Neural-network predictions for materials that may not exist (not calculations).

CoMnSeO$_6$ (No. 102) / ML-r2SCAN+U / m$_e$* 0.9 mₑ
KSi$_2$HO$_5$ (No. 3) / ML-r2SCAN, over all directions / m$_e$* 0.5 mₑ
Li$_7$OsO$_6$ (No. 1) / ML-r²SCAN / m$_e$* 11 mₑ
K$_3$Nb$_3$Si$_2$Se$_{13}$ (No. 190) / ML-r²SCAN / m$_e$* 1.5 mₑ
NaFeTi3O8 (Cm) / ML-r2SCAN+U / m$_e$* 9 mₑ
C$_{12}$H$_{12}$Cl$_4$N$_2$Pt (No. 2) / ML-r2SCAN+rVV10 / m$_e$* 4 mₑ
C$_4$H$_7$N$_3$O$_5$S (No. 87) / ML-r2SCAN+rVV10 / m$_e$* 5 mₑ
Tutton salt K$_2$Mg(SeO$_4$)$_2$·6H$_2$O / ML-r2SCAN+U / m$_e$* 0.6 mₑ